crystal & method & remark & hole barrier from the first layer into the second [eV] \\
\hline
In$_x$Ga$_{1-x}$As (x = 0.5625)/CdSe heterojunction, coherently strained to (001)-oriented InP & ML-HSE06+SOC & this method failed a lab check & 0.71 \\
GaAs$_{1-x}$P$_x$ (x = 0.6875)/In$_x$Ga$_{1-x}$P (x = 0.875) heterojunction, coherently strained to (001)-oriented InP & ML-HSE06+SOC & this method failed a lab check & 0.44 \\
In$_x$Ga$_{1-x}$As (x = 0.4375)/ZnS$_{0.5}$Se$_{0.125}$Te$_{0.375}$ heterojunction, coherently strained to (001)-oriented Zn$_{0.125}$Cd$_{0.875}$S & ML-HSE06+SOC & this method failed a lab check & 0.50 \\
Al$_x$Ga$_{1-x}$N (x = 0.0625)/In$_x$Al$_{1-x}$N (x = 0.375) heterojunction, coherently strained to (10$\bar{1}$0)-oriented GaN & ML-HSE06+SOC & this method failed a lab check & -0.04 \\
In0.1875Al0.375Ga0.4375N/Al0.875Ga0.125N on AlN(10−10) & ML-HSE06+SOC & this method failed a lab check & 0.76 \\
Zn$_x$Mg$_{1-x}$S (x = 0.0625)/GaAs$_{1-x}$Sb$_x$ (x = 0.1875) heterojunction, coherently strained to (001)-oriented InP & ML-HSE06+SOC & this method failed a lab check & -2.28 \\
GaAs0.25Sb0.75/CdS0.375Se0.625 on CdSe(001) & ML-HSE06+SOC & this method failed a lab check & 1.47 \\
Ge/In0.3125Ga0.6875P on InP(110) & ML-HSE06+SOC & this method failed a lab check & 0.83 \\
GaSb/In$_{0.25}$Al$_{0.6875}$Ga$_{0.0625}$As heterojunction, coherently strained to (001)-oriented InP & ML-HSE06+SOC & this method failed a lab check & 1.16 \\
In$_{0.0625}$Al$_{0.125}$Ga$_{0.8125}$N/Al$_x$Ga$_{1-x}$N (x = 0.5) heterojunction, coherently strained to (10$\bar{1}$0)-oriented GaN & ML-HSE06+SOC & this method failed a lab check & 0.26 \\
InAs0.9375P0.0625/AlAs0.75Sb0.25 on AlP0.25Sb0.75(001) & ML-HSE06+SOC & this method failed a lab check & 0.14 \\
In0.5625Al0.4375As/In0.3125Al0.6875As0.6875P0.3125 on In0.75Al0.25P(001) & ML-HSE06+SOC & this method failed a lab check & 0.29 \\
AlAs0.3125P0.6875/In0.25Al0.75As0.8125P0.1875 on In0.6875Ga0.3125P(001) & ML-HSE06+SOC & this method failed a lab check & -0.22 \\
In0.125Ga0.875As0.6875Sb0.3125/In0.875Ga0.125P on InP(110) & ML-HSE06+SOC & this method failed a lab check & 0.73 \\
In$_{0.0625}$Al$_{0.3125}$Ga$_{0.625}$P/MgS$_{1-x}$Te$_x$ (x = 0.25) heterojunction, coherently strained to (001)-oriented GaAs & ML-HSE06+SOC & this method failed a lab check & 0.65 \\
In$_{0.5625}$Ga$_{0.4375}$As$_{0.0625}$Sb$_{0.9375}$/In$_x$Al$_{1-x}$Sb (x = 0.25) heterojunction, coherently strained to (001)-oriented In$_{0.125}$Al$_{0.875}$Sb & ML-HSE06+SOC & this method failed a lab check & 0.37 \\
In0.75Al0.1875Ga0.0625As/In0.125Al0.875As0.5625Sb0.4375 on InP(001) & ML-HSE06+SOC & this method failed a lab check & -0.06 \\
Al$_x$Ga$_{1-x}$As (x = 0.25)/Ge$_{1-x}$Sn$_x$ (x = 0.03125) heterojunction, coherently strained to (110)-oriented GaAs & ML-HSE06+SOC & this method failed a lab check & -0.82 \\
GaAs0.5Sb0.5/In0.5Al0.4375Ga0.0625As on InP(001) & ML-HSE06+SOC & this method failed a lab check & 0.63 \\
Si$_{1-x}$Ge$_x$ (x = 0.53125)/Al$_x$Ga$_{1-x}$As (x = 0.625) heterojunction, coherently strained to (110)-oriented Ge & ML-HSE06+SOC & this method failed a lab check & 0.64 \\
In$_x$Ga$_{1-x}$Sb (x = 0.3125)/Al$_{0.75}$Ga$_{0.25}$As$_{0.75}$P$_{0.25}$ heterojunction, coherently strained to (001)-oriented GaAs & ML-HSE06+SOC & this method failed a lab check & 1.78 \\
GaP$_{1-x}$Sb$_x$ (x = 0.625)/In$_x$Al$_{1-x}$As (x = 0.875) heterojunction, coherently strained to (001)-oriented CdSe$_{0.5}$Te$_{0.5}$ & ML-HSE06+SOC & this method failed a lab check & 0.47 \\
In$_x$Al$_{1-x}$N (x = 0.0625)/Al$_x$Ga$_{1-x}$N (x = 0.6875) heterojunction, coherently strained to (0001)-oriented In$_{0.3125}$Al$_{0.6875}$N & ML-HSE06+SOC & this method failed a lab check & -0.13 \\
In0.25Ga0.75As0.1875Sb0.8125/In0.25Al0.75Sb on GaSb(001) & ML-HSE06+SOC & this method failed a lab check & 0.19 \\
In$_{0.5}$Al$_{0.125}$Ga$_{0.375}$P/In$_{0.5625}$Al$_{0.3125}$Ga$_{0.125}$P heterojunction, coherently strained to (110)-oriented GaAs & ML-HSE06+SOC & this method failed a lab check & 0.06 \\
GaAs$_{1-x}$P$_x$ (x = 0.6875)/Al$_x$Ga$_{1-x}$As (x = 0.9375) heterojunction, coherently strained to (001)-oriented AlAs$_{0.3125}$P$_{0.6875}$ & ML-HSE06+SOC & this method failed a lab check & 0.15 \\
In$_{0.25}$Ga$_{0.75}$Sb$_{0.6875}$P$_{0.3125}$/AlAs heterojunction, coherently strained to (001)-oriented GaAs & ML-HSE06+SOC & this method failed a lab check & 1.41 \\
Zn0.625Mg0.375Te/AlAs0.125P0.875 on Ge(110) & ML-HSE06+SOC & this method failed a lab check & 0.88 \\
Sn/Al$_{0.75}$Ga$_{0.25}$As$_{0.875}$P$_{0.125}$ heterojunction, coherently strained to (001)-oriented Si$_{0.8125}$Ge$_{0.1875}$ & ML-HSE06+SOC & this method failed a lab check & 1.19 \\
Al$_x$Ga$_{1-x}$Sb (x = 0.6875)/Al$_{0.4375}$Ga$_{0.5625}$As$_{0.5}$Sb$_{0.5}$ heterojunction, coherently strained to (001)-oriented GaSb & ML-HSE06+SOC & this method failed a lab check & 0.02 \\
MgS$_{1-x}$Se$_x$ (x = 0.4375)/ZnS$_{1-x}$Se$_x$ (x = 0.9375) heterojunction, coherently strained to (001)-oriented GaAs & ML-HSE06+SOC & this method failed a lab check & -1.07 \\
In0.75Ga0.25As/GaAs0.5625Sb0.4375 on GaAs(001) & ML-HSE06+SOC & this method failed a lab check & -0.31 \\